{"formula": "K4BaU3O12", "sg": "#229", "xc": "ML-DFT-r2SCAN", "predicted band-gap energy [eV]": 2.27}